# Properties predicted by machine learning for real and hypothetical materials (not calculations)

| Compound | Space group | Case | Theory | Electron work function [eV] |
|---|---|---|---|---|
| Ti2MnAl5 | P4/mmm | (111) surface | ML-r2SCAN | 4.37 |
| Dy2Ir2Zn | Immm | (112) surface | ML-r2SCAN | 3.53 |
| Nb3Fe20B6 | Fm-3m | (110) surface | ML-r2SCAN | 4.31 |
| Nb | P-6m2 | (20-21) surface | ML-r2SCAN+rVV10 | 3.90 |
| Ti3VGa2 | P-3m1 | (10-10) surface | ML-r2SCAN | 3.92 |
| TaNb6W3 | Cm | (31-3) surface | ML-r2SCAN | 4.65 |
| CaZn2Ni9 | R-3m | (0001) surface | ML-r2SCAN | 3.64 |
| Zn2Ga8Sn | Cmmm | (110) surface | ML-r2SCAN | 4.22 |
| Nb8V3Fe4Ge6B3 | C2/m | (10-2) surface | ML-r2SCAN | 4.26 |
| V2CrGa2 | C2/m | (010) surface | ML-r2SCAN | 4.61 |
| TmTi30C31 | R-3 | (0001) surface | ML-r2SCAN | 3.43 |
| LaSr | Pmna | (101) surface | ML-r2SCAN | 2.74 |
| RaHfFe | P213 | (100) surface | ML-r2SCAN | 2.29 |
| Nb13O33 | C2 | (20-1) surface | ML-r2SCAN | 6.43 |
| In2WN2 | P-6 | (12-31) surface | ML-r2SCAN | 3.91 |
| LaFeC | P42/mmc | (001) surface | ML-r2SCAN | 2.32 |